Within ML-r2SCAN with HSE06 band edges, Sn_Zn in AsP3Sn2Zn2 [C2] (remark: further charges may be stable) is found to have a transition level above valence band (+1/0) of 1.30 eV.

Li_i in ordered Cs2.5Li0.5Bi [P6_3/mmc] was studied in ML-DD-RSH-CAM (remark: further charges may be stable), where its transition level above valence band (+1/0) equals 1.04 eV.

Within ML-HSE06 hybrid DFT, Al_Zn in Ga2GeN4Zn [I-42m] (remark: further charges may be stable) is found to have a transition level above valence band (+1/0) of 3.02 eV.

Within ML-HSE06 hybrid DFT, Ga_i in ordered Ga0.75Al0.25As [P-43m] (remark: further charges may be stable) is found to have a transition level above valence band (+1/0) of 1.69 eV.

Within ML-HSE06 hybrid DFT, F_O in O9S2TlV [P2_12_12_1] (remark: further charges may be stable) is found to have a transition level above valence band (+1/0) of 1.41 eV.

Ca vacancy in Ca2GeTe4 [Pnma] was studied in ML-r2SCAN+rVV10 with HSE06 band edges (remark: further charges may be stable), where its transition level above valence band (+1/0) equals 0.28 eV.

F_O in ordered Mg0.5Zn0.5O [R-3m] was studied in ML-HSE06 hybrid DFT (remark: further charges may be stable), where its transition level above valence band (+1/0) equals 4.48 eV.

N_Se in ScSe3Si [R-3] was studied in ML-DD-RSH-CAM (remark: further charges may be stable), where its transition level above valence band (+1/0) equals 0.55 eV.

Within ML-r2SCAN with HSE06 band edges, Fe_Ca in Ca2Sn [Pnma] (remark: further charges may be stable) is found to have a transition level above valence band (+1/0) of 0.01 eV.

Sb_Te in CdTe [P6_3mc] was studied in ML-r2SCAN+rVV10 with HSE06 band edges (remark: further charges may be stable), where its transition level above valence band (+1/0) equals 0.07 eV.

Within ML-r2SCAN with HSE06 band edges, N vacancy in S4N4 [I-42m] (remark: further charges may be stable) is found to have a transition level above valence band (+1/0) of 0.61 eV.

S_Ge in AgAl3GeS7 [P6_3] was studied in ML-HSE06 hybrid DFT (remark: further charges may be stable), where its transition level above valence band (+1/0) equals 0.89 eV.

Within ML-r2SCAN with HSE06 band edges, Sb_Ge in CdCu2GeS2Se2 [C2] (remark: further charges may be stable) is found to have a transition level above valence band (+1/0) of 0.84 eV.

V_P in BeGeP2 [I-42d] was studied in ML-r2SCAN with HSE06 band edges (remark: further charges may be stable), where its transition level above valence band (+1/0) equals 0.54 eV.

H_i in zinc blende InN was studied in ML-HSE06 hybrid DFT (remark: further charges may be stable), where its transition level above valence band (+1/0) equals 0.48 eV.

Al_H in C6H8K2O8 [P2_1/c] was studied in ML-HSE06 hybrid DFT (remark: further charges may be stable), where its transition level above valence band (+1/0) equals 2.51 eV.

Within ML-r2SCAN with HSE06 band edges, V_Si in MgN4Si2Zn [I-4] (remark: further charges may be stable) is found to have a transition level above valence band (+1/0) of 2.24 eV.

Within ML-HSE06 hybrid DFT, Zr_La in LaO5ScSr2 [P2_12_12] (remark: further charges may be stable) is found to have a transition level above valence band (+1/0) of 4.53 eV.

H_i in ordered Sn0.25Ge0.75O2 [Immm] was studied in ML-r2SCAN with HSE06 band edges (remark: further charges may be stable), where its transition level above valence band (+1/0) equals 3.25 eV.

Within ML-HSE06 hybrid DFT, In_Cd in ordered Mg0.25Cd0.75Se [P-43m] (remark: further charges may be stable) is found to have a transition level above valence band (+1/0) of 2.05 eV.

Within ML-HSE06 hybrid DFT, Ag vacancy in Ag2MgTiS4 [I-4] (remark: further charges may be stable) is found to have a transition level above valence band (+1/0) of 0.11 eV.

Within ML-r2SCAN with HSE06 band edges, N_O in Ca3Hf2O7 [P-43m] (remark: further charges may be stable) is found to have a transition level above valence band (+1/0) of 1.62 eV.

Sm on Cd's site in Na2CdGeSSe3 [Cm] was studied in ML-HSE06 hybrid DFT (remark: further charges may be stable; 4f levels left out), where its transition level above valence band (+1/0) equals 2.09 eV.

F_O in O3Sc2 [Ia-3] was studied in ML-DD-RSH-CAM (remark: further charges may be stable), where its transition level above valence band (+1/0) equals 6.32 eV.

Within ML-r2SCAN with HSE06 band edges, N on O's site in CaO [Fm-3m] (remark: further charges may be stable) is found to have a transition level above valence band (+1/0) of 1.06 eV.

Within ML-HSE06 hybrid DFT, Sb_Sn in Ca2O6PtSn [P2_1/c] (remark: further charges may be stable) is found to have a transition level above valence band (+1/0) of 2.26 eV.

Within ML-r2SCAN with HSE06 band edges, Cl_O in ordered Sr0.2Ca0.8O [C2/m] (remark: further charges may be stable) is found to have a transition level above valence band (+1/0) of 5.17 eV.

H_i in Hg2MgS3 [Imm2] was studied in ML-r2SCAN+rVV10 with HSE06 band edges (remark: further charges may be stable), where its transition level above valence band (+1/0) equals 1.53 eV.

F on Te's site in RhGeTe [Pbca] was studied in ML-DD-RSH-CAM (remark: further charges may be stable), where its transition level above valence band (+1/0) equals 0.36 eV.

Zr_Y in AsOYZn [P4/nmm] was studied in ML-DD-RSH-CAM (remark: further charges may be stable), where its transition level above valence band (+1/0) equals 1.41 eV.

Mo_V in O4ScV [I4_1/a] was studied in ML-DD-RSH-CAM (remark: further charges may be stable), where its transition level above valence band (+1/0) equals 3.54 eV.

Ni on W's site in WO3 [P21/c] was studied in ML-r2SCAN with HSE06 band edges (remark: further charges may be stable), where its transition level above valence band (+1/0) equals 0.99 eV.